Estimated by a model fitted to DFT

estimated r²SCAN+rVV10 gives a film of cubic YRh2(110) on rhombohedral KLaO2(10-14) (remark: this method failed a lab check: work of separation) a work of separation of 1.39 J/m^2.
estimated r²SCAN+rVV10 gives a film of W(110) (Im-3m) on tetragonal BaTe3(001) (remark: this method failed a lab check: work of separation) a work of separation of 2.28 J/m^2.
estimated r²SCAN+rVV10 gives a film of cubic Au(100) on tetragonal TeO2(100) (remark: this method failed a lab check: work of separation) a work of separation of 0.52 J/m^2.
estimated r²SCAN+rVV10 predicts that a film of W(110) (Im-3m) on trigonal CaMg2As2(10-11) (remark: this method failed a lab check: work of separation) has a work of separation of 1.65 J/m^2.
estimated r²SCAN+rVV10 gives Fm-3m TiN(100) on I4/mmm Sr4As2O(001) (remark: this method failed a lab check: work of separation) a work of separation of 0.69 J/m^2.
estimated r²SCAN+rVV10 gives a film of trigonal TiTe2(0001) on monoclinic MoO2(100) a work of separation of 0.48 J/m^2.
estimated r²SCAN+rVV10 gives a film of hexagonal ZrTe(10-11) on monoclinic Cu2SiS3(010) (remark: this method failed a lab check: work of separation) a work of separation of 1.88 J/m^2.
estimated r²SCAN+rVV10 gives C-terminated Ti3AlC(001) covered by Al(001) (remark: this method has passed no lab check, and failed one on pairs that react) a work of separation of 2.5 J/m^2.
estimated r²SCAN+rVV10 predicts that Fd-3m ZnAl2O4(100) on P42/nmc ZrO2(001) has a work of separation of 2.67 J/m^2.
estimated r²SCAN+rVV10 predicts that P63/mmc Tc(0001) on P-6m2 WC(10-10) has a work of separation of 5.55 J/m^2.
estimated r²SCAN+rVV10 predicts that P63/mmc Nb2AlC(0001) on Pm-3m TmIn3(111) has a work of separation of 3.24 J/m^2.
estimated r²SCAN+rVV10 predicts that P63/m Nb3Se4(10-10) on I41/amd Sn(101) has a work of separation of 1.23 J/m^2.
estimated r²SCAN+rVV10 gives I41/amd Sn(110) on R-3m B6As(10-11) (remark: this method failed a lab check: work of separation) a work of separation of 2.16 J/m^2.
estimated r²SCAN+rVV10 gives Im-3m Cr(110) on I4/m Nb4N5(100) a work of separation of 3.35 J/m^2.
estimated r²SCAN+rVV10 gives 6H SiC(0001)B on P-3m1 MgO2H2(0001) a work of separation of 1.07 J/m^2.
estimated r²SCAN+rVV10 gives a film of cubic Ni(100) on orthorhombic LaInO3(100) (remark: this method failed a lab check: work of separation) a work of separation of 1.98 J/m^2.